Machine-learning estimates, not calculations

hexagonal ScB2(0001) deposited on rhombohedral RbLaO2(0001) by ML-r2SCAN+rVV10 (remark: this method failed a lab check: work of separation) => ideal work of separation 0.8 J/m^2
orthorhombic Ca3VN3(010) deposited on rhombohedral Fe2O3(0001) by ML-r2SCAN+rVV10 => ideal work of separation 2.79 J/m^2
Ir(111) on top of rock salt-type VN(110) by ML-r2SCAN+rVV10 (remark: this method has passed no lab check, and failed one on pairs that react) => ideal work of separation 3.65 J/m^2
cubic NiAl(111) deposited on cubic Mo3Ga(111) by ML-r2SCAN+rVV10 => ideal work of separation 5.06 J/m^2
cubic TiN(100) deposited on hexagonal NbB2(10-11) by ML-r2SCAN+rVV10 => ideal work of separation 1.79 J/m^2
monoclinic TaAs2(20-1) deposited on orthorhombic Ba2ZnAs2(010) by ML-r2SCAN+rVV10 (remark: this method failed a lab check: work of separation) => ideal work of separation 0.93 J/m^2
Pnma ScAlO3(110) on R-3m YOF(0001) by ML-r2SCAN+rVV10 => ideal work of separation 0.76 J/m^2
trigonal ZrS2(0001) deposited on tetragonal CaCrO4(100) by ML-r2SCAN+rVV10 => ideal work of separation 0.3 J/m^2
cubic Ni3Si(100) deposited on tetragonal TmOI(001) by ML-r2SCAN+rVV10 (remark: this method failed a lab check: work of separation) => ideal work of separation 0.96 J/m^2
Cmcm Nb2B3(010) on P63/mmc Co(10-10) by ML-r2SCAN+rVV10 => ideal work of separation 4.27 J/m^2
cubic Co3O4(100) deposited on rhombohedral NaInSe2(10-14) by ML-r2SCAN+rVV10 => ideal work of separation 1.33 J/m^2
orthorhombic PtSi(100) deposited on hexagonal Mo2GaC(0001) by ML-r2SCAN+rVV10 => ideal work of separation 4.26 J/m^2
P63/mmc Dy(10-10) on Fm-3m CoSi2(110) by ML-r2SCAN+rVV10 => ideal work of separation 3.85 J/m^2
hexagonal AuSn(0001) deposited on trigonal CaMg2As2(0001) by ML-r2SCAN+rVV10 (remark: this method failed a lab check: work of separation) => ideal work of separation 1.91 J/m^2
Pm-3m ZrIr3(100) on I4/mmm K2UO4(001) by ML-r2SCAN+rVV10 (remark: this method failed a lab check: work of separation) => ideal work of separation 0.92 J/m^2
cubic ZrOS(110) deposited on rhombohedral AgScO2(0001) by ML-r2SCAN+rVV10 => ideal work of separation 1.13 J/m^2
Zr(0001) on CaO(110) (rock salt structure) by ML-r2SCAN+rVV10 (remark: this method failed a lab check: a work of adhesion's change between two substrates) => ideal work of separation 2.18 J/m^2
Cmcm Hf3AlN(001) on P63/mmc Mg(10-11) by ML-r2SCAN+rVV10 => ideal work of separation 2.53 J/m^2
Fm-3m Co2MnSi(111) on P-3m1 Sm2O2S(0001) by ML-r2SCAN+rVV10 (remark: this method failed a lab check: work of separation) => ideal work of separation 2.54 J/m^2
TiSi2(010) [Cmcm] deposited on cubic Al(100) by ML-r2SCAN+rVV10 => ideal work of separation 2.7 J/m^2
rhombohedral Mo3Te4(11-20) deposited on tetragonal Ca4P2O(001) by ML-r2SCAN+rVV10 (remark: this method failed a lab check: work of separation) => ideal work of separation 0.65 J/m^2
tetragonal CaGeN2(110) deposited on orthorhombic CaCl2(010) by ML-r2SCAN+rVV10 => ideal work of separation 0.5 J/m^2
cubic Ti3AlC(110) deposited on rhombohedral Ba3W2O9(01-12) by ML-r2SCAN+rVV10 (remark: this method failed a lab check: work of separation) => ideal work of separation 1.98 J/m^2
cubic V3Sn(100) deposited on rhombohedral HgIn(01-12) by ML-r2SCAN+rVV10 => ideal work of separation 2.18 J/m^2
I4/mcm BaTe2(101) on I4/mmm Ba2PbO4(110) by ML-r2SCAN+rVV10 => ideal work of separation 0.71 J/m^2
CuPd(110) on top of rhenium diboride-type ReB2(11−20) by ML-r2SCAN+rVV10 (remark: this method has passed no lab check, and failed one on pairs that react) => ideal work of separation 4.3 J/m^2
hexagonal Co(0001) deposited on orthorhombic SrCaSn(100) by ML-r2SCAN+rVV10 (remark: this method failed a lab check: work of separation) => ideal work of separation 1.47 J/m^2
tetragonal Sn(101) deposited on cubic YAg(111) by ML-r2SCAN+rVV10 => ideal work of separation 2.28 J/m^2
cubic LaPd3(111) deposited on cubic AuZn(100) by ML-r2SCAN+rVV10 => ideal work of separation 2.69 J/m^2
Sc(0001) on top of wurtzite-type AlN(10−10) by ML-r2SCAN+rVV10 (remark: this method failed its lab check) => ideal work of separation 2.8 J/m^2
Be(0001) on top of ZrO2(111) (baddeleyite type) by ML-r2SCAN+rVV10 (remark: this method failed a lab check: a work of adhesion's change between two substrates) => ideal work of separation 1.19 J/m^2
rhombohedral Al2O3(0001) deposited on rhombohedral RbHoSe2(10-14) by ML-r2SCAN+rVV10 => ideal work of separation 1.19 J/m^2